Values estimated by a neural network (not simulated directly)

ML-DFT-r2SCAN run on ordered Ti₅Al₁.₅In₁.₅ (C2/m, No. 12) finished: plasma frequency = 1.51 eV